Surrogate-model predictions:

When crystalline Ta₃HfC₄ deposited on a-Al₂O₃, with 2 interfacial O atoms per nm² is calculated with ML-r²SCAN (remark: a learned potential made the glass), the unrelaxed work of separation is 3.17 J/m². We ran ML-HSE on Mg₃Be₄Te₇ (space group P3m1, No. 156) and found that its electronic permittivity is 6.17. We ran ML-DFT-LDA on the (11-23) surface of La3Pu3SnGe (space group R-3m) and found that its work function is 3.29 eV. When the K₀.₅Na₀.₅TaO₃–SrZr₀.₅Sn₀.₅O₃ heterointerface, (001) orientation, at the in-plane lattice constant of KNbO₃ is calculated with an ML model of a dielectric-dependent hybrid+SOC (remark: this method failed a lab check), the electron barrier from the first layer into the second is 2.58 eV.